Formula; Symmetry; System; Functional; Migration energy ΔEm [eV]
CdGa2GeAs4; Cmme; Cd migration by the vacancy mechanism, charge: 2, path: the easiest; ML-HSE06 on a learned potential's paths; 1.33
CaTiO3; R-3; Ca migration by the interstitial mechanism, charge: 2, path: the easiest; ML-r²SCAN on a learned potential's paths; 1.14